| crystal | theory | remark | electron barrier [eV] |
|---|---|---|---|
| ML platinum diselenide supported on tin(101) | ML-r2SCAN+rVV10 with HSE06 band edges | this method failed a lab check | 0.7 |